Estimates, from a fitted model

For each compound: ML-estimated bandgap [electron volts]; ML-estimated thermal conductivity [W/mK]
K2 O13 P4 Ru1, 2.14 2.81
Hg4 K1 S18 Tb9, 2.07 1.25
Si0.059Ge0.926Tl0.0015Sn0.0135 (Fd-3m), 0.67 10.0
Ag2 Cl1 F1 O3 (Pnma), 3.79 0.52
K2.92Na0.08ScTe3, 2.07 0.86
P2 Se8 Sn1 Sr1, 1.83 0.79
CaEr2Te4, 1.50 1.31
Ba2In1.52Bi0.48Se5 (P2_1), 1.90 0.420
Al3.6In2.4Te10Pb, 1.23 0.60
As4 Li6 Mg2 O27 Si6, 6.05 2.86
Ba0.96Pb0.04HfO3, 5.04 5.7
CsZn0.58W1.42O6, 4.08 1.32
As1 Na3 Se4, 2.06 0.94
Gd0.96Sr0.04F3, 8.49 3.08
CdZn0.95Fe0.05MnO4, 1.85 2.79
ZnIn2Se2Te2, 1.59 1.81
Mn2 Na4 O5 Rb2, 2.43 1.61
S4 W1 Zn1, 2.09 3.23
Ba1 Br6 Rb4 (Pbam), 6.34 0.67
Cu0.7Zn0.3Bi2O4, 1.68 1.46
K3Pr3As4O16, 4.90 2.11
O7 P2 Pd1, 2.13 9.5
As4 Ba3 Er2 S16, 2.47 0.96
Ge1 H2 Ni1 O4, 4.07 4.49